Properties predicted by machine learning for materials that may not exist (not first-principles results).

ML-HSE06 hybrid DFT gives orthorhombic Nb1 O4 Sb1 in No. 43 an estimated band gap of 3.56 eV.

ML-HSE06 hybrid DFT gives monoclinic Bi2 Np1 Rb2 S6 in No. 12 an estimated band gap of 2.51 eV.

ML-HSE06 hybrid DFT predicts that rhombohedral C1 Pd1 in No. 166 has an estimated band gap of 0.00 eV.

ML-HSE06 hybrid DFT predicts that orthorhombic Ge9 Ir2 V2 in No. 44 has an estimated band gap of 0.20 eV.

ML-G₀W₀@HSE06 with spin-orbit coupling gives Mg4Bi2O9 in P-3c1 an estimated band gap of 3.58 eV.

ML-GW (G₀W₀@r2SCAN) predicts that orthorhombic Cu3 O7 Ti2 in No. 36 has an estimated band gap of 1.61 eV.

ML-HSE06 hybrid DFT predicts that CuCaIn4Se8 in R3m has an estimated band gap of 0.00 eV.

ML-GW (G₀W₀@HSE06) gives monoclinic As4 Hg2 Sb3 Si2 Sn3 in No. 5 an estimated band gap of 0.37 eV.

ML-HSE06 hybrid DFT predicts that HgTa2S4 in Pmm2 has an estimated band gap of 0.00 eV.

ML-HSE06 hybrid DFT predicts that monoclinic Cl2 Cr1 F1 in No. 12 has an estimated band gap of 3.85 eV.

ML-HSE06 hybrid DFT gives ScHfAu2N in P3m1 an estimated band gap of 0.00 eV.

ML-HSEsol gives monoclinic Ba1 F8 V2 in No. 12 an estimated band gap of 3.56 eV.

ML-HSE06 hybrid DFT predicts that orthorhombic O2 Zr3 in No. 38 has an estimated band gap of 0.00 eV.

ML-HSE06 hybrid DFT gives monoclinic Al1 Li1 Mg2 N4 Zn2 in No. 11 an estimated band gap of 2.64 eV.

ML-HSE06 hybrid DFT predicts that Cu2MgSiS4 in I-4 has an estimated band gap of 3.14 eV.

ML-G0W0 with spin-orbit coupling gives RbYO2 in P63/mmc an estimated band gap of 5.92 eV.

ML-G0W0 with spin-orbit coupling predicts that SrAs2O6 in P-31m has an estimated band gap of 6.63 eV.

ML-HSE06 hybrid DFT gives triclinic Al1 Ga1 O12 P3 Sb3 in No. 2 an estimated band gap of 3.24 eV.

ML-HSE06 hybrid DFT gives triclinic ordered Ba$_{0.6}$Sr$_{0.4}$AgSF in No. 1 an estimated band gap of 2.27 eV.

ML-HSE06 hybrid DFT predicts that monoclinic Ni1 O24 Y15 in No. 5 has an estimated band gap of 2.64 eV.

ML-HSE06+D3 predicts that Hf28H30O2F8Se8S4 in P-1 has an estimated band gap of 0.00 eV.

ML-DD-r2SCANH with spin-orbit coupling gives C3H14FInN2O6P2 in P-1 an estimated band gap of 9.09 eV.

ML-HSE06 hybrid DFT gives Mn3Nb6O11 in P-3m1 an estimated band gap of 1.23 eV.

ML-HSE06 hybrid DFT gives monoclinic Ag1 Ge2 O6 Sc1 in No. 15 an estimated band gap of 3.58 eV.